{"compound": "Hf₉Sc₃Zn₉Ni₈", "space_group": "C2/m, no. 12", "method": "ML-r2SCAN", "ΔH_f [eV per atom]": -0.39}